Estimated by a model fitted to DFT

ML-predicted r2SCAN gives interstitially diffusing Au in the -1 charge state in SiC [F-43m] (3C) a migration barrier of 1.88 eV.

estimated HSE06 gives an extra N atom between lattice sites as a nearest neighbour of the Be_i defect in monoclinic HfO2 [P21/c] a pair binding energy at total charge +5 of -0.83 eV.

ML-estimated HSE06 gives a nearest-neighbor pair of a lithium atom at an interstitial site and carbon at an oxygen site in α-Al2O3 (remark: shallow levels aren't counted) a transition level above valence band (+4/+3) of 1.78 eV.